Approximate values: calculated results with some random noise added.

For reference, the approximate r2SCAN impurity segregation energy (interface minus bulk AlAs) for Bi in place of As at the interface of AlAs on GaAs(001) (0.78×10¹⁴ per cm²) is -0.43 eV.
Next is Cl_i at the In$_{0.25}$Ga$_{0.75}$N/GaN(0001) heterointerface (2.85 × 10¹⁴ atoms per square centimeter), where approximate r2SCAN puts the impurity segregation energy (interface minus bulk In$_{0.25}$Ga$_{0.75}$N) at about -0.33 eV.
If approximate r2SCAN is used for O in place of As at the interface of In0.25Ga0.75As on GaAs(001) (1.56×10¹⁴ per cm²), the resulting impurity segregation energy (interface minus bulk In$_{0.25}$Ga$_{0.75}$As) is about 0.01 eV.
Checked the approximate HSE06 impurity segregation energy (interface minus bulk In$_{0.25}$Ga$_{0.75}$As) for H as an interstitial at the interface of In0.25Ga0.75As on GaAs(001) (1.56×10¹⁴ per cm²) and got 0.07 eV.
Method: approximate r2SCAN; property: impurity segregation energy (interface minus bulk Al$_{0.25}$Ga$_{0.75}$N); structure: B in place of Al or Ga at the interface of Al0.25Ga0.75N on GaN(0001) (0.71×10¹⁴ per cm²); value: 0.0 eV.
In approximate r2SCAN, the impurity segregation energy (interface minus bulk In$_{0.5}$Ga$_{0.5}$P) associated with Fe replacing Al, Ga or In at the interface of In$_{0.5}$Al$_{0.5}$P grown on (001) In$_{0.5}$Ga$_{0.5}$P (1.55 × 10¹⁴ atoms per square centimeter) is 0.0 eV.
Applied to lead occupying Ge or Si lattice sites at the interface of germanium on (001)-oriented silicon (1.69 × 10¹⁴ atoms per square centimeter), approximate HSE06 gives the E$_{seg}$ (from bulk Si) as about -0.1 eV.
The approximate r2SCAN prediction for the impurity segregation energy (interface minus bulk Si$_{0.5}$Ge$_{0.5}$) of Na (interstitial) at the boundary between the Si$_{0.5}$Ge$_{0.5}$ layer and the underlying Si(110) (0.6 × 10¹⁴ atoms per square centimeter) (remark: the alloy is an ordered stand-in) is about 0.01 eV.
With exchange and correlation described by approximate r2SCAN, the impurity segregation energy (interface minus bulk GaAs) for Li (interstitial) at the boundary between the GaAs layer and the underlying Ge(110) (1.46 × 10¹⁴ atoms per square centimeter) is -0.05 eV.
[approximate r2SCAN] The E$_{seg}$ (from bulk Si) for Na (interstitial) at the boundary between the Si$_{0.5}$Ge$_{0.5}$ layer and the underlying Si(001) (0.84 × 10¹⁴ atoms per square centimeter) (remark: the alloy is an ordered stand-in) is about -0.2 eV.
